compound & symmetry & system & functional & remark & result \\
\hline
As3 Ca2 Fe4 Mg1 & P$\bar{4}$m2 & - & ML-r2SCAN meta-GGA & - & formation energy per atom -0.45 eV atom⁻¹ \\
Ga2 Pt1 Rh1 Si4 & F$\bar{4}$3m & - & ML-r2SCAN meta-GGA & - & estimated band gap 0.00 eV \\
LiSiBO4 & I-4 & - & ML-r2SCAN meta-GGA & - & average lattice thermal conductivity κ$_L$ at room temperature without isotope scattering (Boltzmann transport equation, r2SCAN) 28.1 W/(m K) \\
P-6m2 LiPd(10-10) on F-43m AlP(110) & - & - & ML-r2SCAN+rVV10 & this method failed a lab check & W$_{sep}$ 2.15 J/m2 \\
Be1 Cd4 Te5 & I$\bar{4}$ & 300 K & ML-r2SCAN+rVV10 & - & monoisotopic lattice thermal conductivity 3.8 W/(m K) \\
(110) Ca7 Se10 surface & I$\bar{4}$ & - & ML-BEEF-vdW, on RPBE's structures & - & BEEF-vdW oxygen adsorption energy E$_{ads}$ 0.65 eV \\
As4 Be1 Si2 Zn1 & I$\bar{4}$ & point defect Li$_\text{Be}$ & ML-r2SCAN with HSE06 band edges & further charges may be stable & acceptor ionization energy (0/-1) 0.04 eV \\
Ba3 O1 Sn1 & P6$_3$/mmc & - & ML-HSE06 with spin-orbit coupling where it matters, over all directions & - & average electron effective mass 0.244 m₀ \\